Machine-learning estimates, not calculations

## sinoite (Si2N2O), Ge–Ge defect pair (GeSi–GeSi)
ML-predicted DFT-HSE06 results
remark: shallow levels aren't counted
transition level above valence band (-2/-4): 6.22 eV

## C (Fd-3m), diffusion of C-site Sr via C vacancies, diamond-cubic, +2 charge state
ML-predicted DFT-r2SCAN results
migration barrier: 8.33 eV

## rhombohedral perovskite LaAlO3, Fe–Sr defect pair (FeLa–SrAl)
surrogate DFT-HSE06 results
binding energy (positive if they attract) (Fe_La(+1) + Sr_Al(+1) → Fe_La–Sr_Al(+2)): 1.15 eV

## ZrSiO4 (I41/amd), Sb_i diffusion, zircon-type, +1 charge state
ML-predicted DFT-r2SCAN results
migration barrier: 0.57 eV